compound & space group & case & method & remark & result \\
\hline
magnesium scandium tantalum boride (Mg$_7$ScTa$_7$B$_8$) & No. 109 & (101) face & ML-DFT-r2SCAN & - & γ$_{surf}$ 1.92 J m-2 \\
yttrium magnesium niobium nitride (Y$_3$Mg$_2$NbN$_6$) & No. 194 & - & ML-DFT-r2SCAN & - & G 98 GPa \\
GaZnY$_3$GeS$_9$ & No. 143 & - & ML-PBEsol+U & - & high-frequency dielectric constant 7.07 \\
(210) intermetallic LaYZnIn surface & No. 216 & - & ML-RPBE & - & ΔE_N (RPBE) -1.56 eV \\
fcc platinum & - & dilute-limit Zn incorporation & ML-DFT-r2SCAN & - & enthalpy of dissolution of the solute from its elemental form -1.56 eV \\
Sc3Al2H5O10 & Cm & (010) surface & ML-DFT-r2SCAN & - & γ$_{surf}$ 1.36 J m-2 \\
Co(0001) deposited on Sn-ended orthorhombic perovskite-structured CaSnO$_3$(010) & - & - & ML-r2SCAN+rVV10 with HSE06 band edges & - & Schottky barrier Φ$_n$ 1.36 eV \\
CaSiH$_{12}$P$_6$O$_{12}$ & No. 148 & - & ML-DFT-HSE06 & - & estimated energy band gap 7.31 eV \\
amorphous 58Al$_2$O$_3$·26Y$_2$O$_3$·16Bi$_2$O$_3$ & - & - & ML-r2SCAN with HSE06's shift & a learned potential made the glass; this method failed a lab check & estimated Tauc bandgap E$_g$ 4.29 eV \\
monolayer SnSe on NbS2 & - & - & ML-r2SCAN+rVV10 & - & rigid work of separation 0.49 J m-2 \\
CaLa2Ti12S24 & Cmc21 & - & ML-r2SCAN, quasi-harmonic to first order & - & α$_V$/3 at room temperature (r2SCAN) 11.5 ppm/°C \\
P6$_3$mc ZnO(10$\bar{1}$0)/I$\bar{4}$2d CuBS$_2$(110) heterointerface & - & - & ML-r2SCAN+rVV10 with HSE06 band edges & - & valence-band offset (film minus the substrate) -1.26 eV \\
Pd3Sn on Ge(111) & - & - & ML-DFT-r2SCAN & - & interfacial energy 0.18 J m-2 \\
Rb3Sc2CrTe6 & C2/m & - & ML-r2SCAN+rVV10 & - & G 20.3 GPa \\
AlTaO$_4$ (aluminium tantalate) & No. 13 & fluorine-on-oxygen substitution & ML-r2SCAN with HSE06 band edges & further charges may be stable & transition level ε(+/0) measured from the VBM 4.56 eV \\
(102) Fe$_2$MgGeAs$_4$ surface & No. 121 & - & ML-DFT-r2SCAN & - & γ$_{surf}$ 0.72 J m-2 \\
Ga$_5$Al$_5$ScYO$_{18}$ & No. 5 & - & ML-r2SCAN+rVV10 & - & estimated energy band gap 4.32 eV \\
Al$_2$O$_3$ covered by LuHf & - & - & ML-DFT-r2SCAN & a learned potential made the glass; this method failed a lab check & WF_eff 3.44 eV \\
In2CF2 & R-3m & - & ML-r2SCAN+rVV10 & - & G 25.6 GPa \\
(11$\bar{1}$) TiGeSi surface & No. 15 & - & ML-DFT-r2SCAN & - & work function 4.50 eV \\
cadmium zinc telluride (Cd$_2$ZnTe$_3$) & No. 44 & Vac$_\text{Te}$ migration, ion charge: -2, path: the easiest & ML-r2SCAN+rVV10 on a learned potential's paths & - & activation barrier for hopping 1.30 eV \\
sodium magnesium nitride (NaMgN) & No. 129 & neutral nitrogen vacancy defect, under nitrogen-rich conditions & ML-DFT-r2SCAN & - & defect formation energy 3.02 eV \\
hexagonal BaNiO3(11-20) on top of SiO2(100) (P4_12_12) & - & - & ML-r2SCAN+rVV10 & this method failed a lab check & interface separation energy 2.40 J m-2 \\
Ag$_2$S$_2$O$_7$ (silver pyrosulfate) & No. 12 & - & ML-r2SCAN, quasi-harmonic to first order & - & α$_V$/3 at room temperature (r2SCAN) 13.9 ppm/°C \\
C$_3$H$_5$N$_5$O$_3$Zn & No. 9 & - & ML-DD-RSH-CAM with spin-orbit coupling & - & estimated energy band gap 8.47 eV \\
K$_{0.5}$Ag$_{0.5}$NbO$_3$/CaHfO$_3$ heterojunction on PrScO$_3$(001) & - & - & an ML model of a dielectric-dependent hybrid + SOC & this method failed a lab check & valence-band offset (first layer minus the second layer) 0.79 eV \\
CaAl$_2$O$_4$ (monocalcium aluminate) & No. 59 & - & ML-r2SCAN+U & - & electron band mass 0.57 m_e \\
Pb(111) deposited on CoO-ended delafossite-structured PtCoO$_2$(01$\bar{1}$1) & - & - & ML-r2SCAN+rVV10 & this method failed a lab check & work of interfacial separation per unit area 1.64 J m-2 \\
cesium silver zinc arsenide (Cs$_2$Ag$_2$ZnAs$_2$) & No. 12 & (010) face & ML-RPBE & - & adsorption energy of CO calculated with the RPBE functional -0.09 eV \\
MgZnO2 & C2221 & Mg on Zn's site & ML-r2SCAN with HSE06 band edges & further charges may be stable & acceptor ionization energy (0/-) 4.45 eV \\
P$\bar{3}$m1 BaMg$_2$As$_2$(10$\bar{1}$1)/P$\bar{3}$m1 CaCd$_2$P$_2$(0001) interface & - & - & ML-r2SCAN+rVV10 & this method failed a lab check & interface separation energy 0.88 J m-2 \\
Fm$\bar{3}$m HfC(100)/Cmc2$_1$ Rb$_2$S$_3$(100) interface & - & - & ML-r2SCAN+rVV10 & this method failed a lab check & interface separation energy 0.61 J m-2 \\